Machine-learning estimates, not calculations

{"compound": "silicon-I", "system": "interstitial hydrogen neighboring interstitial sodium", "method": "ML-estimated HSE06", "pair binding energy for n-type limit, EF = Ec (isolated defects minus complex) [eV]": 1}
{"compound": "monoclinic zirconia", "system": "fluorine substituting for oxygen neighboring silicon substituting for oxygen", "method": "estimated HSE06", "pair binding energy for (F_O-Si_O)[+1] from F_O[+1] + Si_O[0] (isolated defects minus complex) [eV]": 0.33}
{"compound": "zinc-blende GaP", "space_group": "F-43m", "system": "interstitial Li next to interstitial Mn", "method": "surrogate HSE06", "pair binding energy for neutral defects (isolated defects minus complex) [eV]": 0.63}
{"compound": "hexagonal La2O3", "space_group": "P-3m1", "system": "Be on La's site next to Sr on La's site", "method": "ML-HSE06", "pair binding energy for (Be_La-Sr_La)[-4] from Be_La[-3] + Sr_La[-1] (isolated defects minus complex) [eV]": -0.15}
{"compound": "tetragonal SrTiO3", "space_group": "I4/mcm", "system": "La on Sr's site next to Nb on Ti's site", "method": "ML-estimated HSE06", "pair binding energy for n-type limit, EF = Ec (isolated defects minus complex) [eV]": -0.16}
{"compound": "bixbyite indium oxide", "system": "lithium substituting for indium neighboring tin substituting for indium", "method": "ML-predicted HSE06", "pair binding energy for (Li_In-Sn_In)[-1] from Li_In[-2] + Sn_In[+1] (isolated defects minus complex) [eV]": 0.87}
{"compound": "3C-SiC", "space_group": "F-43m", "system": "In on C's site next to P on C's site", "method": "ML-estimated HSE06", "pair binding energy for neutral defects (isolated defects minus complex) [eV]": 1.13}
{"compound": "wurtzite zinc oxide", "system": "barium substituting for zinc neighboring beryllium substituting for zinc", "method": "estimated HSE06", "pair binding energy for (Ba_Zn-Be_Zn)[0] from Ba_Zn[0] + Be_Zn[0] (isolated defects minus complex) [eV]": 0.48}
{"compound": "InGaZnO₄ (IGZO)", "space_group": "No. 10", "system": "iron substituting for gallium neighboring lanthanum substituting for zinc, chemically ordered alloy", "method": "estimated HSE06", "pair binding energy for (Fe_Ga-La_Zn)[+1] from Fe_Ga[0] + La_Zn[+1] (isolated defects minus complex) [eV]": 0.12}
{"compound": "Si2N2O", "space_group": "Cmc21", "system": "Mg on Si's site next to Te on O's site", "method": "ML-estimated HSE06", "pair binding energy for (Mg_Si-Te_O)[+2] from Mg_Si[+1] + Te_O[+1] (isolated defects minus complex) [eV]": 4.43}
{"compound": "2H-molybdenum disulfide", "space_group": "No. 194", "system": "silver substituting for molybdenum neighboring interstitial cobalt", "method": "ML-predicted HSE06", "pair binding energy for neutral defects (isolated defects minus complex) [eV]": 1.6}
{"compound": "HfZrO₄ (HZO)", "space_group": "No. 7", "system": "calcium substituting for zirconium neighboring indium substituting for zirconium, chemically ordered alloy", "method": "ML-HSE06", "pair binding energy for EF = Ev + Eg/2 (isolated defects minus complex) [eV]": -0.26}
{"compound": "zinc-blende indium phosphide", "space_group": "No. 216", "system": "arsenic substituting for indium neighboring chlorine substituting for phosphorus", "method": "ML-estimated HSE06", "pair binding energy for neutral defects (isolated defects minus complex) [eV]": 1.26}
{"compound": "cubic yttrium oxide", "system": "gallium substituting for yttrium neighboring lanthanum substituting for yttrium", "method": "estimated HSE06", "pair binding energy for (Ga_Y-La_Y)[+1] from Ga_Y[+1] + La_Y[0] (isolated defects minus complex) [eV]": 0.31}
{"compound": "c-boron nitride", "system": "lanthanum substituting for boron neighboring phosphorus substituting for boron", "method": "estimated HSE06", "pair binding energy for (La_B-P_B)[+2] from La_B[0] + P_B[+2] (isolated defects minus complex) [eV]": 0.35}
{"compound": "cubic gallium antimonide", "system": "copper substituting for gallium neighboring rhenium substituting for gallium", "method": "estimated HSE06", "pair binding energy for (Cu_Ga-Re_Ga)[-2] from Cu_Ga[-2] + Re_Ga[0] (isolated defects minus complex) [eV]": 0.07}